# Predictions of a model fitted to DFT for materials that may not exist (not first-principles results)

ML-r²SCAN+rVV10 predicts that monoclinic RbAuBr2 (C2/m) has an effective mass of holes of 1.8 m₀. ML-r²SCAN with HSE06 band edges predicts that fluorine incorporated on the oxygen sublattice in tetragonal PbTiO3 (PTO) (I4/m) (remark: further charges may be stable) has an E(1+/0) - E_VBM of 3.0 eV. ML-r²SCAN+rVV10 predicts that cubic YB12 (100) on an inverse perovskite Ti3InN (100) substrate, fit 3 (remark: this method failed a lab check) has an ideal work of separation of 4.8 J/m². ML-DFT (r2SCAN) gives a dilute Mn solute in Ag (Fm-3m) a solution energy relative to the elemental solute of 0.2 eV.